Machine-learned estimates follow: all values approximate what the named method would give, and none is a calculation or measurement. Some random noise has been added.

System: the V_O defect paired with Be on the N sublattice at nearest-neighbour distance in orthorhombic Si2N2O; functional: ML-HSE06; binding energy (drop in energy from two distant neutral defects to one neutral pair): about 2.3 eV.
Modelling wurtzite AlN containing one Na atom in an interstitial position and a single O atom replacing N as nearest neighbours with ML-HSE06, one finds that the pairing energy (isolated neutral defects minus neutral pair, positive if bound) is about 1.5 eV.
The predicted binding energy (separated minus paired, all defects neutral) for the 1NN complex of an extra Li atom between lattice sites with one Te atom in place of a host O atom in β-Ga2O3, using ML-HSE06, is -0.60 eV.
The short answer is that the ML-HSE06 neutral complex binding energy for the Ca-on-Ga substitution in the first coordination shell of a single Ag interstitial in β-Ga2O3 is 3.8 eV.
The short answer is that the ML-HSE06 pair binding energy (neutral charge states, negative if unbound) for the 1NN complex of a vacant O site with a single As atom replacing O in Si2N2O is 1.8 eV.
For a system consisting of the B_Mg substitutional defect directly beside one Au atom in an interstitial position in rock-salt MgO, the ML-HSE06 pair binding strength (energy by which the neutral pair lies below its separate neutral constituents) is 6.7 eV.
With exchange and correlation described by ML-HSE06, the defect-pair binding energy for an interstitial N atom taken up by a single Ti vacancy in SrTiO3 (I4/mcm) (remark: all defects neutral) is 3.54 eV.
